Surrogate-model predictions

| Compound | Space group | Case | Method | Migration barrier [eV] |
|---|---|---|---|---|
| AlAs (aluminum arsenide) | F-43m, cubic | aluminum-vacancy-assisted migration of aluminum-site lanthanum, zinc-blende, 3- charge state | ML-r2SCAN | 2.34 |